the Sc-In-Cu-Ni compound Sc4In8Cu3Ni3 (F-43m) was studied in ML-DFT (r2SCAN), where its Im ε_inter at ħω = 0.5 eV equals 63.